Compound; Symmetry; Case; Method; Remark; Result
NaZn2In2Sn2S5; I-4m2; -; ML-r2SCAN+rVV10; -; bulk elastic modulus 50.7 GPa
melt-quenched amorphous Se48S33Sb11Te8; -; -; ML-r2SCAN with HSE06's shift; "a learned potential made the glass; this method failed a lab check"; predicted optical band gap (Tauc) 1.27 eV
Al2Pd5Y; I4/mmm; (112) surface plane; ML-r2SCAN; -; vacuum work function 4.11 eV
Ti3Cu4 on GaSb(110); -; -; ML-r2SCAN with HSE06 band edges; this method failed a lab check; φ_Bn 0.25 eV
Pd8Zn2P; C2/m; -; ML-r2SCAN; -; bare plasma frequency ω_pl 4.21 eV
Cr3Ge on Ga2AsSb(001); -; -; ML-r2SCAN; -; interfacial energy 1.68 J/m^2
VMn2Ge; Fm-3m; (111) surface plane; ML-r2SCAN; -; surface energy γ 1.75 J/m^2
Zn3PtLa3; Imm2; neutral zinc vacancy (VZn), zinc-rich environment; ML-r2SCAN; -; formation energy 0.88 eV